Calculated results with some random noise added

When C migration by the vacancy mechanism in In2O3 (Ia-3) (bixbyite, on O's site, paired with a vacancy of O, charge 0) is calculated with approximate r²SCAN (remark: r2SCAN's barrier changed by -0.36 eV from the smaller supercell to the larger, so it may not be converged in the cell's size), the migration energy barrier E$_{mig}$ (for transport at least along [1 1 1]) is 1.92 eV. We ran approximate r²SCAN on migration of the Co interstitial in cubic red copper oxide (Pn-3m) (cuprite, charge state +1, unpaired electrons: 2) (remark: The search reached its limit of time before it had tried every likely hop, so a lower path is likelier than usual) and found that its migration barrier for 3D percolation is 0.74 eV. When Li$_\text{Zn}$-Zn$_\text{Ga}$ in monoclinic indium gallium zinc oxide (P2/m) (an ordered alloy) is calculated with approximate HSE06, the binding energy E$_b$ for (Li$_\text{Zn}$–Zn$_\text{Ga}$)[-2] formed from Li$_\text{Zn}$[-1] + Zn$_\text{Ga}$[-1] (positive means attraction) is -0.28 eV. We ran approximate HSE06 on migration of the Sn interstitial in hexagonal gallium mononitride (P6$_3$mc) (wurtzite, charge state +4) (remark: In r2SCAN a form with the displaced host atom further from the guest, or the host further rearranged, lies up to 0.5 eV below the lowest compact form) and found that its migration barrier in the (0 0 1) plane is 1.89 eV. We ran approximate HSE06 on Al$_\text{Sn}$-v$_\text{O}$ in rutile tin(IV) oxide (P4$_2$/mnm) and found that its binding energy E$_b$ for (Al$_\text{Sn}$–v$_\text{O}$)[+1] formed from Al$_\text{Sn}$[-1] + v$_\text{O}$[+2] (positive means attraction) is 1.48 eV. We ran approximate HSE06 on Si on Hf's site next to Ti on Hf's site in monoclinic HfO2 (P21/c) (remark: some electrons of Si_Hf–Ti_Hf(-3) may be the host's own; some electrons of Si_Hf(-2) may be the host's own) and found that its binding energy E$_b$ for (Si$_\text{Hf}$–Ti$_\text{Hf}$)[-3] formed from Si$_\text{Hf}$[-2] + Ti$_\text{Hf}$[-1] (positive means attraction) is -0.28 eV. We ran approximate HSE06 on v$_\text{O}$-v$_\text{O}$ in A-lanthanum sesquioxide (remark: v_O–v_O(+4) may not be converged) and found that its binding energy E$_b$ for Fermi energy at mid-gap (positive means attraction) is -0.48 eV. When Al$_\text{Si}$-Al$_\text{Si}$ in β-trisilicon tetranitride (P6$_3$/m) is calculated with approximate HSE06, the double acceptor level (-1/-2) above E$_v$ is 0.98 eV. When Cl$_\text{O}$-Fe$_\text{Ga}$ in monoclinic gallium sesquioxide is calculated with approximate HSE06, the donor level (+1/0) above E$_v$ is 2.99 eV. When La on Hf's site next to Mg on Hf's site in HfZrO4 (Pc) (an ordered alloy) is calculated with approximate HSE06, the transition level (-1/-3) above E$_v$ is 1.7 eV. When Ge$_\text{Al}$-Si$_\text{Al}$ in 2H-aluminium nitride is calculated with approximate HSE06, the binding energy E$_b$ for (Ge$_\text{Al}$–Si$_\text{Al}$)[+2] formed from Ge$_\text{Al}$[+1] + Si$_\text{Al}$[+1] (positive means attraction) is -0.65 eV. When C$_\text{Al}$-Zr$_\text{Al}$ in sapphire (aluminum(III) oxide) is calculated with approximate HSE06 (remark: C_Al–Zr_Al(0) has rearranged away from the named sites; C_Al–Zr_Al(-2) has rearranged away from the named sites; the host may rearrange around C_Al–Zr_Al(-2)), the transition level (0/-2) above E$_v$ is 6.02 eV.